Estimates, from a fitted model

# ML-estimated band-gap energy [eV]; ML-estimated formation enthalpy [eV atom⁻¹]; ML-estimated Debye temperature [K]; ML-estimated melting point [kelvin]; ML-estimated Young modulus [GPa]
Sn3La4SrO12 | 4.4 -3.02 427 2100 169
Nd2Ru1.96Yb0.04O7 | 0.35 -2.45 463 1900 194
Na0.467K0.467Li0.066Nb0.85Ta0.15O3 | 3.5 -2.74 453 1500 136
Fe1.4Co0.6O3 | 1.8 -1.61 562 1700 210
Au3Cu3CeF18 | 2.3 -1.83 206 720 36.9
CsHf0.41W1.59O6 | 3.5 -2.52 277 1400 95
Li0.54Cu1.46ZnSnS4 | 1.7 -0.71 308 1200 70
ScBr3 | 4.0 -1.99 165 1000 25.9
Ag2TiK2S4 | 2.3 -1.09 224 1200 37.2
YCsSe3O8 | 4.6 -1.77 238 990 40.5
Y0.2Cu3.8O6H6Cl2 | 2.7 -1.04 349 850 59
Ru3TiCa4O12 | 0.52 -2.43 496 1800 171
ZnO0.6S0.4 | 2.9 -1.48 377 1800 105
Zn0.25Be0.75O | 6.9 -2.80 853 2100 285
In0.9Ga0.51As0.1P0.49 | 0.77 -0.20 236 770 72
BaLi2Ti0.04Ge0.96Se4 | 2.3 -1.31 221 1200 43.2